Estimates, from a fitted model

Recall: the ML-estimated high-frequency dielectric constant of Bi<sub>0.16</sub>Y<sub>0.84</sub>VO<sub>4</sub> (bismuth yttrium vanadium oxide) is 4.67.

Ca<sub>2</sub>MgMoO<sub>6</sub> (calcium magnesium molybdenum oxide)    ML-estimated band gap    2.1 electron volts

Subject: the Y-Tm-Pd-Sn compound Y<sub>0.6</sub>Tm<sub>0.4</sub>Pd<sub>2</sub>Sn ML-estimated mean atomic volume
Hi, the value is 18.94 Å³.

Importantly, the ML-estimated Debye characteristic temperature of LuCdPd4 (F-43m) is 260 K.